YSnORu<sub>2</sub> (P4/nmm); ML-r2SCAN+rVV10; predicted E<sub>gap</sub> 0.00 eV
C<sub>24</sub>H<sub>22</sub>N<sub>4</sub>O<sub>6</sub> (P-1); ML-r2SCAN+rVV10; m<sub>e</sub>* 6.5 m₀
Pm-3m SrTiO3(100) on Fm-3m Rb2PtCl6(111); ML-r2SCAN+rVV10 with HSE06 band edges; valence band lineup (film measured from the substrate) 1.14 eV
ThSb (Pm-3m), (110) face; ML-RPBE; hydrogen adsorption energy calculated with the RPBE functional -0.47 eV
interface of β-Ga<sub>0.5</sub>Al<sub>1.5</sub>O<sub>3</sub> with β-AlGa<sub>0.75</sub>In<sub>0.25</sub>O<sub>3</sub> grown on β-Ga<sub>2</sub>O<sub>3</sub>(−201); an ML model of a dielectric-dependent hybrid + SOC (remark: this method failed a lab check); conduction band lineup (second layer measured from the first layer) -0.56 eV
MoO<sub>3</sub> (Pna2<sub>1</sub>), Cl<sub>O</sub>, at the chemical potential limit most favorable to the defect; ML-r2SCAN with HSE06 band edges (remark: further charges may be stable); formation energy for E<sub>F</sub> in the middle of the band gap 0.47 eV
Ca2Cu2In (Immm), (110) surface; ML-r2SCAN; vacuum work function 2.72 eV
Na<sub>2</sub>Si<sub>3</sub>O<sub>7</sub> (C2/c); ML-r2SCAN; m<sub>e</sub>* 0.48 m₀
MgBe<sub>8</sub>C<sub>3</sub>N<sub>2</sub> (P-3m1); ML-r2SCAN; ΔE<sub>f</sub> -0.59 eV atom⁻¹
Nb<sub>3</sub>B<sub>4</sub>(001) (Immm) on top of K<sub>2</sub>S(110) (Fm-3m); ML-r2SCAN+rVV10 with HSE06 band edges (remark: this method failed a lab check); electron injection barrier 0.30 eV
Mo<sub>16</sub>O<sub>7</sub>N<sub>17</sub> (P1); ML-r2SCAN; predicted E<sub>gap</sub> 0.00 eV
SrPt2Zn (R-3m), (10-17) surface; ML-PBEsol; vacuum work function 3.32 eV